Machine-learning estimates, not calculations

monoclinic HfO2, nearest-neighbor pair of an extra, interstitial Fe atom and C at an O site | estimated HSE06 (remark: shallow levels aren't counted) | E_C − ε(0/-1): 2.12 eV
4H-SiC, Co_i-Cr_i complex | estimated HSE06 (remark: shallow levels aren't counted) | distance of the +3/+2 level below the conduction band: 2.75 eV
molybdenite (MoS2) (P63/mmc), Be_Mo-Si_Mo complex | estimated HSE06 (remark: shallow levels aren't counted) | E_C − ε(0/-1): 1.13 eV
wurtzite AlN, Se on N's site next to Ti on Al's site | ML-predicted HSE06 (remark: shallow levels aren't counted) | transition level below conduction band (+2/+1): 2.94 eV